# Predictions of a model fitted to DFT for possibly hypothetical materials (not first-principles results)

With ML-r2SCAN, we obtain for the (11-1) surface of RbBa2PO3NF (P21/c) (from the bulk band edges) a valence band maximum below the vacuum level of 3.42 eV.
Calculations on Te substituting for Sb in As7 Ga8 Sb1 (F-43m, cubic) (in the growth limit that most favours this defect) with ML-r2SCAN with HSE06 band edges (remark: further charges may be stable) yield a formation energy for E<sub>F</sub> in the middle of the band gap of 0.09 eV.
Calculations on OsB<sub>2</sub> on c-BN(110) with ML-r2SCAN with HSE06 band edges (remark: this method failed a lab check) yield an n-type Schottky barrier of 2.88 eV.
Calculations on Mn substituting for Ga in gallium phosphide (GaP) (P6<sub>3</sub>mc, hexagonal) (in the growth limit that most favours this defect) with ML-r2SCAN with HSE06 band edges (remark: further charges may be stable) yield a formation energy for E<sub>F</sub> in the middle of the band gap of 0.39 eV.
With ML-r2SCAN, we obtain for TiVMoRh (F-43m) a bulk resistivity at room temperature of 17.5 μΩ cm.
Calculations on Ge3 Mn8 Si1 Zr2(1 1 0) surface (Pnnm, orthorhombic) with ML-r2SCAN yield a vacuum work function of 3.95 eV.
Calculations on an Al<sub>0.75</sub>In<sub>0.25</sub>Sb/In<sub>0.1875</sub>Al<sub>0.8125</sub>As<sub>0.375</sub>Sb<sub>0.625</sub> heterostructure, (110) orientation, at the in-plane lattice constant of GaSb with ML-HSE06 + SOC (remark: this method failed a lab check) yield a valence band lineup (In<sub>0.25</sub>Al<sub>0.75</sub>Sb measured from In<sub>0.1875</sub>Al<sub>0.8125</sub>As<sub>0.375</sub>Sb<sub>0.625</sub>) of 0.33 eV.
With ML-r2SCAN+U+rVV10, we obtain for Au1 Sn1 Te3 (R-3m, rhombohedral) a shear modulus of 14.2 GPa.
With ML-HSE06, we obtain for Mn substituting for Ga in As4 Cd1 Ga4 S1 (R3m, rhombohedral) (remark: further charges may be stable) a (0/-) charge transition level above the VBM of 0.12 eV.
With ML-r2SCAN+rVV10, we obtain for Al4 Li1 Sr1 (Immm, orthorhombic) a bulk modulus of 50.9 GPa.
With ML-r2SCAN+U, we obtain for Ba3Cr2O8 (C2/c) a bulk modulus of 71 GPa.
Calculations on RbSrVCl6 (P312) with ML-HSE06 yield a predicted bandgap energy of 2.98 eV.
Calculations on Au1 Ga1 Se3 (P-1, triclinic) with ML-r2SCAN+rVV10 yield a bulk modulus of 24.6 GPa.
With ML-r2SCAN, we obtain for Gd4 I1 O4 Sb1 (Cmmm, orthorhombic) an optical dielectric constant calculated with r2SCAN of 7.07.
Calculations on I4/mmm K2MgH4(001) on F-43m AlSb(100) with ML-r2SCAN+rVV10 (remark: this method failed a lab check) yield a work of separation per unit area of 0.69 J m-2.
Calculations on BaTa on amorphous HfO2 with ML-r2SCAN (remark: a learned potential made the glass; this method failed a lab check) yield an EWF of 3.26 eV.